Estimates for ideal, clean interfaces

the α-V2C(010)/L12 ThRh3(111) interface was studied in ML-predicted r2SCAN+rVV10, where its interfacial work of separation equals 4.33 J m⁻².
the orthorhombic Nb5B6(010)/hexagonal Hf2S(10-12) interface was studied in ML-predicted r2SCAN+rVV10, where its interfacial work of separation equals 4.66 J m⁻².
the Td-WTe2(001)/cubic Nb3Pt(111) interface was studied in ML-predicted r2SCAN+rVV10, where its interfacial work of separation equals 2.16 J m⁻².
Within ML-predicted r2SCAN+rVV10, Fm-3m Al(100) on Fm-3m Rh(110) is found to have an interfacial work of separation of 4.95 J m⁻².
the bcc Ta(100)/orthorhombic LiC(101) interface was studied in ML-predicted r2SCAN+rVV10 (remark: this method failed a lab check: work of separation), where its interfacial work of separation equals 2.58 J m⁻².
Within ML-predicted r2SCAN+rVV10, the hexagonal Pd2Si(0001)/orthorhombic Hf3AlN(001) interface is found to have an interfacial work of separation of 3.74 J m⁻².
Cmc21 Bi2SiO5(110) on R-3m MgCN2(01-12) was studied in ML-predicted r2SCAN+rVV10, where its interfacial work of separation equals 0.72 J m⁻².
Within ML-predicted r2SCAN+rVV10, the cubic RuS2(100)/orthorhombic SrHfO3(010) interface is found to have an interfacial work of separation of 1.1 J m⁻².
Within ML-predicted r2SCAN+rVV10, Fm-3m Ir(100) on R-3m KLaTe2(01-12) (remark: this method failed a lab check: work of separation) is found to have an interfacial work of separation of 2.24 J m⁻².
the hexagonal Hf(10-11)/α2-Ti3Al(20-21) interface was studied in ML-predicted r2SCAN+rVV10, where its interfacial work of separation equals 4.02 J m⁻².
Within ML-predicted r2SCAN+rVV10, the fcc Al(111)/CsCl-type PrHg(111) interface is found to have an interfacial work of separation of 1.91 J m⁻².
the tetragonal W5Si3(101)/wurtzite-derived Mg2PN3(100) interface was studied in ML-predicted r2SCAN+rVV10 (remark: this method failed a lab check: work of separation), where its interfacial work of separation equals 2.03 J m⁻².
Within ML-predicted r2SCAN+rVV10, the B2 VTc(111)/orthorhombic V2B3(111) interface is found to have an interfacial work of separation of 4.35 J m⁻².
Within ML-predicted r2SCAN+rVV10, the fcc Ag(100)/bcc Cs(100) interface is found to have an interfacial work of separation of 0.78 J m⁻².
the cubic NiAl(110)/cubic InSb(110) interface was studied in ML-predicted r2SCAN+rVV10 (remark: this method failed a lab check: work of separation), where its interfacial work of separation equals 1.31 J m⁻².
Within ML-predicted r2SCAN+rVV10, Al(111) on an AlPO4(10−12) (berlinite type) substrate (remark: this method failed a lab check: a work of adhesion's change between two substrates) is found to have an interfacial work of separation of 0.8 J m⁻².